# Machine-learning estimates for known or invented materials

With ML-r²SCAN with HSE06's shift, we obtain for a-HfO2-Ta2O5-TiO2 (31.4 mol% TiO2 and 16.3 mol% Ta2O5, balance HfO2) (remark: a learned potential made the glass; this method failed a lab check) a predicted Eg (Tauc) of 4.36 eV.
With ML-HSE06 hybrid DFT, we obtain for the O(As) defect in SnAs2 in Pbam, No. 55 (remark: further charges may be stable) an E(−/0) - E_VBM of 0.65 eV.
With ML-r2SCAN meta-GGA, we obtain for dilute-limit Sc incorporation in Al in P4132, No. 213 a heat of solution ΔH_sol from the pure element of -1.08 eV.
With ML-r2SCAN meta-GGA, we obtain for ErCoIn2 in Cmcm an elastic shear modulus of 38.2 GPa.